Provenance: each value below was estimated by a machine-learned model emulating the named method, and none was calculated or measured. Some random noise has been added.

Result for a pair of adjacent defects in Ge (Fd-3m) comprising a single Mo interstitial and the Al interstitial (remark: all defects neutral), surrogate HSE06 level, pairwise binding energy: 0.97 eV.
If you need the binding energy for one Nb atom in an interstitial position paired with one Re atom in place of a host Si atom at nearest-neighbour distance in silicon (remark: all defects neutral), surrogate HSE06 gives about 2.0 eV.
Surrogate HSE06 puts the binding energy (neutral pair relative to its separate neutral parts, positive if bound) for a defect pair in SiGe (F-43m) with one P atom in place of a host Ge atom next to Cr occupying one Si site at 2.3 eV.
The surrogate HSE06 data give the binding energy (energy released when two neutral defects form a neutral pair) for a defect pair in SiGe, ordered as zinc blende (the real alloy is random) with a single W interstitial next to Zr occupying one Ge site as about 1.3 eV.
Question: For Bi occupying one Ge site and Co at an interstitial site on neighbouring sites in germanium, what is the binding energy (drop in energy from two distant neutral defects to one neutral pair) in surrogate HSE06? Answer: 0.3 eV.
The defect-pair binding energy (all species neutral, positive for attraction) for Br occupying one Ge site and Mo substituting for Ge in adjacent positions in the Ge (Fd-3m) lattice, according to surrogate HSE06, is 1.6 eV.
The entry for interstitial Pd bound to a dopant-vacancy complex of composition ZnV in silicon (remark: all defects neutral) records the surrogate HSE06 incremental interstitial binding energy as about 3.58 eV.
Turning to a complex of one vacancy and one Sn on adjoining lattice sites in germanium with the Ni interstitial attached, the surrogate HSE06 interstitial trapping energy (energy before capture minus energy after, neutral charge states throughout) amounts to about 2.59 eV.
Q: What is the surrogate HSE06 pair binding energy for a single Sb atom replacing Si and interstitial Pt side by side in SiGe, ordered as zinc blende (the real alloy is random) (remark: all defects neutral)? A: 0.58 eV.
Going by surrogate HSE06, the interstitial detachment energy (cost of moving the added interstitial far from the cluster, all species neutral) for an interstitial Nb atom bound to the vacancy-dopant cluster SeV in Ge (Fd-3m) should be 2.8 eV.
Applied to a single Ga atom replacing Si and Na occupying one Ge site in adjacent positions in the SiGe, ordered as zinc blende (the real alloy is random) lattice, surrogate HSE06 gives the binding energy (drop in energy from two distant neutral defects to one neutral pair) as 1.09 eV.
Surrogate HSE06 interstitial trapping energy for one Ni atom in an interstitial position added to the Ga2V complex in silicon (remark: all defects neutral): about 2.1 eV.
In surrogate HSE06, the sequential binding energy (energy with which the preformed neutral cluster holds one further neutral interstitial) associated with an extra Nb atom between lattice sites added to a monovacancy with four S substituted in its first shell in germanium is 2.2 eV.
The surrogate HSE06 functional places the total complex binding energy (summed formation energies of the neutral constituents minus that of the neutral cluster) for a vacancy decorated with three Se and one N on adjacent substitutional sites in silicon at about 10.7 eV.
Checked the surrogate HSE06 interstitial trapping energy (energy before capture minus energy after, neutral charge states throughout) for Ge containing interstitial Nb attached to a vacancy with three Al on neighbouring lattice sites and got 2.6 eV.
Note that the surrogate HSE06 pair binding strength (energy by which the neutral pair lies below its separate neutral constituents) for Cd at a site normally held by Ge as a nearest neighbour of the Au_i defect in SiGe (F-43m) is 1.8 eV.
The table lists the surrogate HSE06 incremental binding energy (separate cluster and interstitial minus the combined complex, all neutral) for interstitial Mn attached to the InV complex in Ge (Fd-3m) as 2.5 eV.
